Surrogate-model predictions (not calculations):

According to ML-HSE06+SOC, the In0.625Al0.0625Ga0.3125P/AlAs heterojunction grown on InP(001) (remark: this method failed a lab check) has a hole barrier from the first layer into the second of 0.0 eV.
At the ML-r2SCAN+rVV10 with HSE06 band edges level, the P63/mmc Zr(0001)/Pm-3m KMgF3(100) interface (remark: this method failed a lab check) shows an electron barrier of 2.9 eV.
According to ML-DFT (r2SCAN), NaGaF5·2H2O (space group Imma) has a mean electron mass of 0.7 electron masses.
At the ML-DFT (r2SCAN) level, La4Ag2As3PS2 (space group P-6m2) shows a predicted band gap of 0.0 eV.
According to ML-r2SCAN+rVV10 with HSE06 band edges, Fm-3m MgS(100) on P42/mnm ZnF2(100) has a valence offset (film less substrate) of 3.5 eV.
At the ML-r2SCAN+D3 level, amorphous Ge27Ga7Si12S54 (remark: a learned potential made the glass) shows a predicted gap without tail states of 1.9 eV.
At the ML-HSE06 with spin-orbit coupling where it matters, averaged at 300 K, over all directions level, orthorhombic Al4Sb3P (space group Pmm2, no. 25) shows a mean hole mass in HSE06 of 0.3 mₑ.
According to ML-DFT (r2SCAN), Ti-Si-B-Ga glass (28 at.% Si, 14 at.% B and 9 at.% Ga, balance Ti) (remark: a learned potential made the glass) has a formation energy of -0.5 eV/atom.
At the ML-r2SCAN+rVV10 level, monoclinic C11H9ClO4 (space group P21, no. 4) shows a bulk modulus of 13 GPa.
According to ML-DFT (r2SCAN), orthorhombic V2RuIr5 (space group Amm2, no. 38) (remark: without LO-TO splitting) has a top optical phonon of 243 cm⁻¹.
According to ML-r2SCAN+rVV10 with HSE06 band edges, the P63/mmc PtSb(10-10)/Cmc21 ZrGeTe4(010) interface (remark: this method failed a lab check) has an electron barrier of 0.5 eV.
At the ML-hybrid DFT (HSE06) level, MgCd3O4 (space group Cm) shows an electronic permittivity of 4.0.
According to ML-r2SCAN on a learned potential's paths, V_O migration in cubic lutetium pyrogermanate (space group Fd-3m, no. 227) (ion charge: -2, path: the easiest) has a migration barrier of 0.8 eV.
At the ML-DFT (r2SCAN) level, trigonal SrScCu4 (space group P-3m1, no. 164) shows a shear modulus of 24 GPa.
At the ML-DFT (r2SCAN) level, a (0 3 1)-oriented surface of orthorhombic Ti12Mn2Al3CrIn3W3 (space group Amm2, no. 38) shows a surface energy of 2.1 J/m².
At the ML-DFT (r2SCAN) level, Y2Mg17 (space group R-3m) shows a plasma frequency of 3.6 eV.
According to ML-DFT (r2SCAN), a (1 2 1)-oriented surface of orthorhombic ZnAlCrSe4 (space group Imma, no. 74) has a surface energy of 0.6 J/m².
At the ML-DFT (r2SCAN) level, orthorhombic NaTlBr4 (space group Cmcm, no. 63) shows a static permittivity of 8.
According to ML-DFT (r2SCAN), orthorhombic Sc2Mg6Al15 (space group Cmcm, no. 63) has a predicted band gap of 0.0 eV.
At the ML-DFT (r2SCAN) level, cubic Fr3ScF6 (space group Fm-3m, no. 225) shows a mean electron mass of 0.4 electron masses.
At the ML model of a dielectric-dependent hybrid+SOC level, the β-(Al0.75Ga0.25)2O3/β-(Al0.375Ga0.625)2O3 heterojunction grown on β-Al1.5In0.5O3(001) (remark: this method failed a lab check) shows an electron barrier from the first layer into the second of -0.6 eV.
At the ML-DFT (r2SCAN) level, triclinic YTi7Au8C6 (space group P-1, no. 2) shows a shear modulus of 63 GPa.
At the ML-r2SCAN with HSE06 band edges level, the Zr_Bi defect in monoclinic Bi2Si2O7 (space group P21/c, no. 14) (remark: further charges may be stable) shows a transition level above valence band (+1/0) of 3.5 eV.
According to ML-RPBE, a (2 0 -1)-oriented surface of monoclinic CsKNi(CN)4 (space group C2/c, no. 15) has an adsorption energy of O by RPBE of 2.5 eV.
At the ML-r2SCAN+U+rVV10 level, tetragonal Li9ZnFe10Te12S8 (space group I-4, no. 82) shows a predicted band gap of 0.6 eV.
At the ML-DFT (r2SCAN) level, tetragonal BeMn2Si2O7 (space group P-421m, no. 113) shows a static permittivity of 8.
At the ML model of the study of adsorption in HSE06 (starting from r2SCAN's structures) level, a (0001)-oriented surface of hexagonal GaMn3C2 (space group P63/mmc, no. 194) shows an adsorption energy of H by HSE06 of -0.9 eV.
According to ML-r2SCAN, quasi-harmonic to first order, TaNiN (space group P4/nmm) has a mean linear thermal expansion at 300 K by r2SCAN of 7 10⁻⁶/K.
At the ML-DFT (r2SCAN) level, Fe-B-C-Co glass (27 at.% B, 10 at.% C and 5 at.% Co, balance Fe) (remark: a learned potential made the glass) shows a density of 7.1 g/cm³.
At the ML-DFT (r2SCAN) level, Fe-B-P glass (13 at.% B and 7 at.% P, balance Fe) (remark: a learned potential made the glass; the modulus is about 15% above a fully relaxed glass's) shows a Young's modulus of 159 GPa.
According to ML-DFT (r2SCAN), the (001) surface of NaCdP (space group P4/nmm) has an ionization potential of 2.8 eV.
At the ML-r2SCAN+rVV10 with HSE06 band edges level, P63/mmc InGaO3(0001) on Fm-3m SnF3(100) shows a valence offset (film less substrate) of -0.8 eV.